ML estimates

ML-r2SCAN+rVV10 predicts that platinum manganese (001) on lithium hydride (100) has an interfacial dipole of 2.5 eV.